Surrogate-model predictions

crystal	space group	case	method	remark	result
theta-Al2O3	-	complex of silicon replacing an aluminum atom and an extra, interstitial sodium atom	ML-HSE06	shallow levels aren't counted	+2/0 thermodynamic level (from VBM) 5.27 eV
β-Si3N4	P63/m	nearest-neighbor pair of a Zr_Si substitution and substitutional C on the N sublattice	ML-HSE06	shallow levels aren't counted	position of the 0/-1 level above the VBM 1.87 eV
bixbyite In2O3	Ia-3	Mg replacing an In atom next to P at an O site	surrogate HSE06	-	binding energy (Fermi level at mid-gap) 2.93 eV
cubic diamond (C)	-	O at a C site paired with interstitial C	estimated HSE06	-	binding energy of the complex formed via O_C(0) + C_i(0) → O_C–C_i(0) 5.34 eV